# Properties predicted by machine learning for known or invented materials

Crystal	Symmetry	Theory	Largest longitudinal d [pC/N]
Ba3Pb2(BO3)3Br	C2221	ML-r2SCAN	1.3